Machine-learning estimates, not calculations

formula  symmetry  case  method  remark  result
alpha-quartz SiO2  P3221  Ge on Si's site next to P on Si's site  surrogate hybrid DFT (HSE06)  shallow levels aren't counted  (+1/-1) CTL above the VBM 5.52 eV
diamond cubic elemental silicon  -  Bi_{Si}–Al_{Si} complex  ML-predicted hybrid DFT (HSE06)  -  E_bind for Fermi energy at mid-gap (positive = bound) 0.67 eV